Machine-learning estimates for possibly hypothetical materials:

ML-r2SCAN run on samarium vanadium oxide SmVO4 (space group Fddd, No. 70) finished: formation enthalpy = -3.27 eV atom⁻¹
an ML model of a dielectric-dependent hybrid+SOC run on CaSnO3/LaScO3 interface grown on PbHfO3(001) (remark: this method failed a lab check) finished: valence band offset of the first layer with respect to the second layer = -0.65 eV
ML-HSE06 run on BaTiAs2O6 (space group R-3, No. 148) finished: predicted band gap = 3.59 eV
ML-r²SCAN+rVV10, averaged at 300 K run on NaCsSiS3 (space group C2/m, No. 12) finished: average hole effective mass = 3.10 m0
ML-HSE06+SOC run on Ge/Si1−xGex (x = 0.21875) interface grown on GaAs(001) (remark: this method failed a lab check) finished: valence band offset of the first layer with respect to the second layer = 0.49 eV
ML-r²SCAN and r²SCAN+rVV10 run on RbLuZnS3 (space group C2/c) finished: optical permittivity ε_opt = 4.55
ML-HSE06 with spin-orbit coupling where it matters, over all directions run on CsRuS2O8 (space group C2/m, No. 12) finished: effective mass of electrons = 7.5 m0
ML-r²SCAN+rVV10 run on AgMg(110)/LaPO4(010) interface (remark: this method failed a lab check) finished: work of separation = 0.64 J/m^2
ML-r2SCAN run on Ti8Sn2Ge2Pd6W (space group Cmcm, No. 63) finished: predicted band gap = 0.00 eV
ML-r²SCAN+rVV10 run on Sb-Se-Te-Al glass (38 at.% Se, 13 at.% Te and 9 at.% Al, balance Sb) (remark: a learned potential made the glass) finished: mass density ρm = 5.24 g/cm³
ML-r²SCAN+rVV10 run on Al-Se-Sb glass (25 at.% Se and 10 at.% Sb, balance Al) (remark: a learned potential made the glass) finished: Young modulus = 65 GPa
ML-r2SCAN run on RaYPO (space group R-3m, No. 166) finished: low-frequency dielectric constant = 20.6
ML-G0W0 with spin-orbit coupling run on InO (space group R3m) finished: predicted band gap = 1.37 eV
ML-r²SCAN+rVV10 run on C16H14IN3O2 (space group P1, No. 1) finished: hole mass = 8.3 m0
ML-r²SCAN+rVV10 run on CaGa2As2(10-14) [R-3m]/SnO2(101) [P42/mnm] interface, fit 2 (remark: this method failed a lab check) finished: work of separation = 1.49 J/m^2
ML-r²SCAN+rVV10 run on LiBr(100) [Fm-3m]/TeO2(101) [P41212] interface, fit 2 (remark: this method failed a lab check) finished: work of separation = 0.39 J/m^2
ML-r2SCAN run on Ca3Au9Sn2 intermetallic (space group Immm, No. 71), (017)-oriented surface finished: E_vac − EF = 4.02 eV
ML-r2SCAN run on HfSiO4 covered by RuCu (remark: a learned potential made the glass; this method failed a lab check) finished: metal gate effective work function = 4.35 eV
ML-r2SCAN run on Mo9B17Al6 (space group Fm-3m, No. 225) finished: formation enthalpy = -0.39 eV atom⁻¹
ML-HSE06 run on ordered MgSn0.5Si0.5P2 (space group I-4, No. 82), Ni incorporated on the Sn sublattice (Ni_Sn) (remark: further charges may be stable) finished: (0/+1) defect level above the top of the valence band = 0.19 eV
ML-r2SCAN run on PbCuHfLaBa3Se8 (space group Pnma, No. 62) finished: effective mass of electrons = 0.84 m0
ML-r2SCAN run on Pd3Au2Al (space group Cmmm) finished: predicted band gap = 0.00 eV
an ML model of the study of adsorption in HSE06 (starting from r²SCAN's structures) run on Ag2Te4O11 (space group Pmmn), (110) surface finished: carbon adsorption energy calculated with the HSE06 hybrid functional = 3.74 eV
ML-r²SCAN+rVV10 run on MoSi2(110) [I4/mmm]/GaSe(0001) [P63/mmc] interface (remark: this method failed a lab check) finished: work of separation = 0.49 J/m^2
ML-r²SCAN with HSE06's shift run on Ge-Se-Te glass (25 at.% Se and 23 at.% Te, balance Ge) (remark: a learned potential made the glass; this method failed a lab check) finished: predicted E_Tauc = 0.50 eV
ML-r2SCAN run on Al2O3 covered by NbSc, with 4.5 interfacial O atoms per nm² (remark: a learned potential made the glass; this method failed a lab check) finished: metal gate effective work function = 3.41 eV
ML-r2SCAN run on Y3TiAl8 (space group R3m) finished: predicted band gap = 0.00 eV
ML-r2SCAN run on Y6Fe13Sn intermetallic (space group I4/mcm, No. 140) finished: predicted band gap = 0.00 eV
ML-r2SCAN run on VMoC (space group Pmn21), (110) surface finished: E_vac − EF = 3.73 eV
ML-r2SCAN run on TiNb5Co6 intermetallic (space group Immm, No. 71) finished: B0 = 192 GPa
ML-r²SCAN+rVV10 run on K(110) on ZrSi2(001) (C49 structure) (remark: this method failed a lab check) finished: work of separation = 0.95 J/m^2
ML-r²SCAN with HSE06's shift run on amorphous Ta66Ti34 oxide (remark: a learned potential made the glass; this method failed a lab check) finished: predicted E_Tauc = 4.33 eV